README: all listed values are machine-learned estimates of what the stated method would give and should not be cited as calculations or measurements. Some random noise has been added.

Next is a substitutional Fe atom and a substitutional Cr atom on neighbouring sites in diamond, where estimated HSE06 puts the neutral-pair binding energy (positive when the pair is more stable than its separate neutral parts) at 1.8 eV.
Result for the Ni adatom and substitutional Te on the S site on neighbouring sites in monolayer MoS2, estimated HSE06 level, binding energy (neutral pair relative to its separate neutral parts, positive if bound): 0.3 eV.
For the neutral-state binding energy for the nearest-neighbour pair of substitutional Pd on the Mg site and substitutional Pd on the Mg site in MgO, the estimated HSE06 value is about 1.4 eV.
As for Co at an interstitial site as a nearest neighbour of Si on the Y sublattice in bixbyite Y2O3, the neutral-pair binding energy with estimated HSE06 comes out at about 1.90 eV.
The estimated HSE06 number for the neutral-pair binding energy (positive when the pair is more stable than its separate neutral parts) of a complex of an interstitial Cu atom and one C atom in an interstitial position at nearest-neighbour separation in WSe2 (P63/mmc) is 1.2 eV.
For the pair binding energy of P at a site normally held by Al immediately neighbouring a single Si atom replacing O in θ-Al2O3 (remark: all defects neutral), estimated HSE06 yields about 3.20 eV.
With exchange and correlation described by estimated HSE06, the neutral-pair binding energy (positive when the pair is more stable than its separate neutral parts) for an interstitial Mo atom and the Ru-on-B substitution on neighbouring sites in bulk hexagonal BN is about 2.2 eV.
Note on Bi occupying one Ti site with Si at a site normally held by Ti as its nearest neighbour in anatase TiO2 (remark: all defects neutral): pairwise binding energy with estimated HSE06 is 0.9 eV.
For the defect binding energy (pair and separate parts all uncharged, positive means bound) for the 1NN complex of substitutional Sb on the O site with Zn at a site normally held by N in Si2N2O (Cmc21), the estimated HSE06 value is about 1.97 eV.
For the first-neighbour pair formed by substitutional Mg on the Be site and a single N interstitial in BeO (P63mc), the binding energy (energy released when two neutral defects form a neutral pair) at the estimated HSE06 level of theory is about 1.6 eV.
For a complex of the S-on-Se substitution and B at a site normally held by Zn at nearest-neighbour separation in zinc-blende ZnSe (remark: all defects neutral), estimated HSE06 gives the binding energy as 0.55 eV.
